Surrogate-model predictions (not first-principles results):

## Ca$_{3}$O$_{6}$S$_{4}$Se$_{6}$Si$_{2}$Y$_{6}$ in P2/m, monoclinic
ML-DD-RSH-CAM with spin-orbit coupling results
estimated electronic band gap: 3.17 eV

## BaCdNiF6 in P-31c
ML-r2SCAN+U results
conduction-band effective mass: 0.61 m0

## Mg$_{2}$Se$_{2}$TeZn in Cmc2$_{1}$, orthorhombic, (110) surface
ML-r2SCAN results
valence band maximum below the vacuum level: 6.27 eV

## a-GeO$_{2}$-Al$_{2}$O$_{3}$ (molar ratio 67.5:32.5)
an ML model of a learned potential results
dens.: 3.30 g/cm³